Machine-learning estimates, not calculations

The nearest-neighbour pair of a single Te atom replacing O and a vacancy left by a missing Hf atom in monoclinic HfO2 was studied in surrogate HSE06, where its binding energy of the neutral pair equals 6.75 eV.
A vacant Si site next to a H_i interstitial in low quartz (SiO2) was studied in ML-predicted HSE06 (remark: shallow levels aren't counted), where its transition level above valence band (-1/-2) equals 4.89 eV.
Within ML-predicted HSE06, a nearest-neighbor pair of substitutional Sn on the Ca sublattice and K in place of one Ca atom in CaF2 (Fm-3m) (remark: shallow levels aren't counted) is found to have a +1/-1 ionization level above the VBM of 5.67 eV.
The Y interstitial, q = +1 in 4H-SiC was studied in surrogate HSE06, where its activation energy for migration equals 2.48 eV.
The Ru_Si substitutional defect next to an extra F atom between lattice sites in diamond cubic Si (Fd-3m) was studied in surrogate HSE06, where its binding energy (positive if they attract) (Ru_Si(+1) + F_i(-1) → Ru_Si–F_i(0)) equals 1.2 eV.
Mg in place of one Zn atom paired with substitutional N on the O sublattice in wurtzite ZnO was studied in ML-estimated HSE06, where its binding energy for all-neutral constituents equals 0.01 eV.
Within estimated HSE06, a S_As substitution next to titanium replacing a gallium atom in zinc-blende GaAs (remark: shallow levels aren't counted) is found to have a transition level above valence band (+1/0) of 1.24 eV.
The P_N substitutional defect and La at a site normally held by Ga on neighbouring sites in α-GaN was studied in ML-estimated HSE06 (remark: shallow levels aren't counted), where its +4/+2 ionization level above the VBM equals 0.21 eV.